Estimates for ideal, clean interfaces

At the estimated r²SCAN+rVV10 level, P-31c Ti3O(0001) on Fm-3m Al(111) shows a work of separation of 3.6 J/m².
At the estimated r²SCAN+rVV10 level, WC-type MoP(0001) with a tetragonal V3B2(110) overlayer shows a work of separation of 5.7 J/m².
At the estimated r²SCAN+rVV10 level, bcc Nb(110) with a tetragonal MoO2(100) overlayer shows a work of separation of 3.4 J/m².
At the estimated r²SCAN+rVV10 level, Pm-3m BaSnO3(110) on Pnnm InS(100) shows a work of separation of 0.6 J/m².
At the estimated r²SCAN+rVV10 level, monoclinic Ba2Bi2O5(100) with a cubic TaN(100) overlayer (remark: this method failed a lab check: work of separation) shows a work of separation of 1.4 J/m².
At the estimated r²SCAN+rVV10 level, P63/mmc LiNbO2(0001) on Pnma Ca2Si(100) shows a work of separation of 1.5 J/m².
According to estimated r²SCAN+rVV10, cubic Rb2PbCl6(110) with a fcc Pt(111) overlayer (remark: this method failed a lab check: work of separation) has a work of separation of 0.9 J/m².
At the estimated r²SCAN+rVV10 level, tetragonal Ba2ZrO4(001) with an orthorhombic Y3Ge5(001) overlayer (remark: this method failed a lab check: work of separation) shows a work of separation of 0.7 J/m².
According to estimated r²SCAN+rVV10, Pnnm Ti2Se(110) on P4/mbm Nb3B2(100) has a work of separation of 4.4 J/m².
At the estimated r²SCAN+rVV10 level, monoclinic V2Se9(110) with a fcc Pt(111) overlayer (remark: this method failed a lab check: work of separation) shows a work of separation of 1.5 J/m².
According to estimated r²SCAN+rVV10, cubic ZrRu(110) with a hexagonal NbAu2(10-11) overlayer has a work of separation of 3.9 J/m².
According to estimated r²SCAN+rVV10, an Au(111)/B-terminated CuAl2-structured Mo2B(001) stack (remark: this method has passed no lab check, and failed one on pairs that react) has a work of separation of 2.8 J/m².
At the estimated r²SCAN+rVV10 level, monoclinic TaTe2(20-1) with a CsCl-type NdCd(100) overlayer shows a work of separation of 1.8 J/m².
According to estimated r²SCAN+rVV10, cubic CdF2(110) with a cubic SrHg(110) overlayer (remark: this method failed a lab check: work of separation) has a work of separation of 2 J/m².
According to estimated r²SCAN+rVV10, trigonal HfTe2(0001) with a hexagonal Hf(10-10) overlayer has a work of separation of 1.5 J/m².
According to estimated r²SCAN+rVV10, a Nb(110)/B-type pentoxide-structured Ta2O5(100) stack (remark: this method failed a lab check: a work of adhesion's change between two substrates) has a work of separation of 2.2 J/m².
According to estimated r²SCAN+rVV10, a Sr(001)/Y-terminated aluminium diboride-structured YB2(11−21) stack (remark: this method has passed no lab check, and failed one on pairs that react) has a work of separation of 1 J/m².
According to estimated r²SCAN+rVV10, trigonal GaPO4(10-12) with a tetragonal TaTe4(100) overlayer (remark: this method failed a lab check: work of separation) has a work of separation of 0.4 J/m².
At the estimated r²SCAN+rVV10 level, tetragonal Ba2SnO4(001) with a cubic CsF(110) overlayer shows a work of separation of 0.5 J/m².
At the estimated r²SCAN+rVV10 level, Pm-3m ThTe(110) on P63/m Nb3S4(10-10) shows a work of separation of 1.7 J/m².
According to estimated r²SCAN+rVV10, Fd-3m PrMg2(111) on P213 CoSi(100) has a work of separation of 2.9 J/m².
According to estimated r²SCAN+rVV10, orthorhombic RbO(001) with a bcc Mo(100) overlayer (remark: this method failed a lab check: work of separation) has a work of separation of 0.3 J/m².
At the estimated r²SCAN+rVV10 level, hexagonal YGa2(0001) with a tetragonal TiAlN2(001) [rock salt (100)] overlayer shows a work of separation of 2.1 J/m².
According to estimated r²SCAN+rVV10, hexagonal Ti(0001) with a hexagonal Zr(10-10) overlayer has a work of separation of 3.9 J/m².
At the estimated r²SCAN+rVV10 level, cubic KNiF3(100) with a double perovskite Ca3WO6(001) overlayer shows a work of separation of 2.1 J/m².
At the estimated r²SCAN+rVV10 level, bcc Li(100) with a B2 HoMg(100) overlayer shows a work of separation of 1.3 J/m².
At the estimated r²SCAN+rVV10 level, P-4m2 CdZnTe2(112) [zincblende (110)] on F-43m BN(110) shows a work of separation of 0.3 J/m².
According to estimated r²SCAN+rVV10, P4/nmm BaHBr(001) on Fm-3m BaSe(100) has a work of separation of 0.5 J/m².
According to estimated r²SCAN+rVV10, P-6m2 InSe(0001) on P63/mmc ScAl3C3(0001) has a work of separation of 1.1 J/m².
At the estimated r²SCAN+rVV10 level, L12 CuAu3(110) with a cubic Co2MnGa(110) overlayer shows a work of separation of 3.2 J/m².
At the estimated r²SCAN+rVV10 level, orthorhombic Ni2Ge(100) with a cubic Ir(110) overlayer shows a work of separation of 4.7 J/m².
At the estimated r²SCAN+rVV10 level, cubic CuBr(110) with a cubic CsPbBr3(100) overlayer shows a work of separation of 0.3 J/m².